Within ML-r²SCAN+rVV10, C7H14Cl2O3 (space group Pmn21) is found to have an estimated gap slope with log volume of 0.28 eV.
YMg₂Zn₃In₃O₁₂ (space group P1, no. 1) was studied in ML-r2SCAN, where its estimated gap slope with log volume equals -1.44 eV.
CuBeO₂ (space group Pna2₁, no. 33) was studied in ML-r²SCAN+U, where its estimated gap slope with log volume equals 0.53 eV.
Within ML-r2SCAN, Ba3O3Se (space group R-3) is found to have an estimated gap slope with log volume of -0.89 eV.
Within ML-r²SCAN+U, ScCo₂MoO₆ (space group C2/c, no. 15) is found to have an estimated gap slope with log volume of 1.38 eV.
Within ML-r2SCAN, NaPb₂IO₆ (space group P2₁/c, no. 14) is found to have an estimated gap slope with log volume of -1.31 eV.
Within ML-r2SCAN, copper zirconate (CuZrO₃) (space group R-3, no. 148) is found to have an estimated gap slope with log volume of 0.42 eV.
BaLa2O4 (space group Fd-3m) was studied in ML-r2SCAN, where its estimated gap slope with log volume equals -2.60 eV.
Within ML-r²SCAN+U, MnGaNbO₆ (space group P4₂nm, no. 102) is found to have an estimated gap slope with log volume of -5.28 eV.
molybdenum(IV) fluoride (MoF₄) (space group P-1, no. 2) was studied in ML-r²SCAN+U+rVV10, where its estimated gap slope with log volume equals 0.44 eV.
Within ML-r²SCAN+rVV10, YGaTe₃ (space group R3m, no. 160) is found to have an estimated gap slope with log volume of -0.26 eV.
Within ML-r2SCAN, GeRuSiO₆ (space group P4₂nm, no. 102) is found to have an estimated gap slope with log volume of -0.10 eV.
Within ML-r²SCAN+rVV10, KGaAl₂SnP₄ (space group P-1, no. 2) is found to have an estimated gap slope with log volume of 0.99 eV.
YRhTeO6 (space group P-31c) was studied in ML-r2SCAN, where its estimated gap slope with log volume equals -2.67 eV.